Surrogate-model predictions

Q: What does ML-estimated r2SCAN+rVV10 give for Fm-3m Co(100) on R-3c Ti2O3(11-20)?
A: The ideal work of separation is 2.75 J m-2.

Q: What does ML-estimated r2SCAN+rVV10 give for orthorhombic YGe(001) on a FeB-type TiB(001) substrate?
A: The ideal work of separation is 2.59 J m-2.

Task: estimate the ML-estimated r2SCAN+rVV10 result for body-centered cubic V(111) on a cubic Sr3SnO(100) substrate.
Answer: ideal work of separation 2.15 J m-2

Q: What does ML-estimated r2SCAN+rVV10 give for Pm-3m SrMg(111) on F-43m BeSe(110) (remark: this method failed a lab check: work of separation)?
A: The ideal work of separation is 0.84 J m-2.

Q: What does ML-estimated r2SCAN+rVV10 give for orthorhombic OsP2(010) on a monoclinic SrBiO3(011) substrate?
A: The ideal work of separation is 1.52 J m-2.

Task: estimate the ML-estimated r2SCAN+rVV10 result for I4/m Ti5Se4(110) on I4/m Nb4N5(100).
Answer: ideal work of separation 1.69 J m-2

Task: estimate the ML-estimated r2SCAN+rVV10 result for orthorhombic BaCl2(100) on a hexagonal BaNiO3(11-20) substrate.
Answer: ideal work of separation 1.05 J m-2

Task: estimate the ML-estimated r2SCAN+rVV10 result for P63/mmc Ta3AlC2(0001) on P4/mbm V3B2(110).
Answer: ideal work of separation 5.98 J m-2